Estimated by a model fitted to DFT

The N_O-Se_O complex in ferroelectric orthorhombic HfO2 was studied in estimated HSE06, where its fixed-charge binding energy (q = +1) equals 1.58 eV.